Machine-learning estimates, not calculations

- Ti-terminated Ti2GaC (0001) with a Ba (110) overlayer: ML-estimated r2SCAN+rVV10 (remark: this method has passed no lab check, and failed one on pairs that react) work of separation 1.78 J m⁻²
- P63/mmc MgMoN2(10-12) on F-43m CuBr(110): ML-estimated r2SCAN+rVV10 work of separation 0.76 J m⁻²
- SrNbO3 (010) [Pnma]/NdZn (100) [Pm-3m] interface: ML-estimated r2SCAN+rVV10 work of separation 2.49 J m⁻²
- P63/mmc Os(0001) on R3m KNO3(11-20): ML-estimated r2SCAN+rVV10 (remark: this method failed a lab check: work of separation) work of separation 1.15 J m⁻²
- I4/mcm V5Si3(101) on I4/mmm Li2CN2(101): ML-estimated r2SCAN+rVV10 (remark: this method failed a lab check: work of separation) work of separation 1.24 J m⁻²
- K (100) [Im-3m]/MnIr (112) [P4/mmm] interface: ML-estimated r2SCAN+rVV10 work of separation 1.36 J m⁻²
- Fm-3m Th(100) on Fm-3m Rb2PbCl6(110): ML-estimated r2SCAN+rVV10 (remark: this method failed a lab check: work of separation) work of separation 2.83 J m⁻²
- CoGa3 (111) [P42/mnm]/V2GaC (0001) [P63/mmc] interface: ML-estimated r2SCAN+rVV10 work of separation 4.13 J m⁻²
- P4/nmm PrOCl(001) on Pm-3m SrTiO3(110): ML-estimated r2SCAN+rVV10 work of separation 0.72 J m⁻²
- YAlO3 (001) [Pnma]/YCrO3 (100) [Pnma] interface: ML-estimated r2SCAN+rVV10 work of separation 3.68 J m⁻²
- I41/amd Sn(100) on R-3m CuRhO2(01-12): ML-estimated r2SCAN+rVV10 (remark: this method failed a lab check: work of separation) work of separation 1.97 J m⁻²
- VRh3 (110) [Pm-3m]/CdSe (110) [F-43m] interface: ML-estimated r2SCAN+rVV10 (remark: this method failed a lab check: work of separation) work of separation 2.03 J m⁻²
- ZrTe (11-20) [P-6m2]/RbAlF4 (100) [P4/mbm] interface: ML-estimated r2SCAN+rVV10 (remark: this method failed a lab check: work of separation) work of separation 0.8 J m⁻²
- P4/mmm CuAu(001) on Cmcm SrSn(111): ML-estimated r2SCAN+rVV10 work of separation 2.07 J m⁻²
- Ni3Ge (100) [Pm-3m]/GdTaO4 (11-1) [P2/c] interface: ML-estimated r2SCAN+rVV10 (remark: this method failed a lab check: work of separation) work of separation 1.59 J m⁻²
- SnTe (111) [Fm-3m]/Mg4Ta2O9 (0001) [P-3c1] interface: ML-estimated r2SCAN+rVV10 work of separation 0.41 J m⁻²